a-Sc$_{0.86}$Mg$_{0.14}$O$_{0.87}$N$_{0.373}$ by ML-r²SCAN+rVV10 (remark: a learned potential made the glass) => formation energy E$_f$ -3.0 eV per atom
a-B$_{74}$N$_{26}$ (mass density 2.397 g cm⁻³) by ML-r²SCAN+rVV10 (remark: a learned potential made the glass) => formation energy E$_f$ -0.3 eV per atom
amorphous 71ZnO-29WO$_3$ (mol%) by ML-r²SCAN+rVV10 (remark: a learned potential made the glass) => formation energy E$_f$ -1.9 eV per atom
amorphous 62.4ZrO$_2$-15.6La$_2$O$_3$-22SiO$_2$ (mol%) by ML-r²SCAN+rVV10 (remark: a learned potential made the glass) => formation energy E$_f$ -3.6 eV per atom
amorphous Co$_{64}$P$_{31}$Hf$_5$ alloy by ML-r2SCAN (remark: a learned potential made the glass) => formation energy E$_f$ -0.3 eV per atom
amorphous Sn69Ge27In4 oxide by ML-r²SCAN+rVV10 (remark: a learned potential made the glass) => formation energy E$_f$ -1.7 eV per atom
amorphous 83TiO$_2$-6.4B$_2$O$_3$-7K$_2$O-3.5Li$_2$O (mol%) by ML-r²SCAN+rVV10 (remark: a learned potential made the glass) => formation energy E$_f$ -3.1 eV per atom
amorphous Si61Zr18O16N5 at 2.199 g/cm³ by ML-r²SCAN+rVV10 (remark: a learned potential made the glass) => formation energy E$_f$ -0.8 eV per atom
amorphous Fe39Ni39B22 by ML-r2SCAN (remark: a learned potential made the glass) => formation energy E$_f$ 0.0 eV per atom
amorphous 76Al$_2$O$_3$-24Lu$_2$O$_3$ (mol%) by ML-r²SCAN+rVV10 (remark: a learned potential made the glass) => formation energy E$_f$ -3.4 eV per atom
amorphous Pt70Mg30 oxynitride with 30% N by ML-r²SCAN+rVV10 (remark: a learned potential made the glass) => formation energy E$_f$ -1.2 eV per atom
amorphous Ni71P13Ba16 by ML-r2SCAN (remark: a learned potential made the glass) => formation energy E$_f$ -0.2 eV per atom
a-As$_{55}$Ge$_{26}$Sb$_{19}$ by ML-r²SCAN+rVV10 (remark: a learned potential made the glass) => formation energy E$_f$ 0.1 eV per atom
amorphous Si72Fe21Ca7 oxynitride with 39% N by ML-r²SCAN+rVV10 (remark: a learned potential made the glass) => formation energy E$_f$ -2.1 eV per atom
amorphous Si68Ca20Mg12 oxynitride with 59% N by ML-r²SCAN+rVV10 (remark: a learned potential made the glass) => formation energy E$_f$ -1.9 eV per atom
amorphous Ge3Te67S30 by ML-r²SCAN+rVV10 (remark: a learned potential made the glass) => formation energy E$_f$ 0.1 eV per atom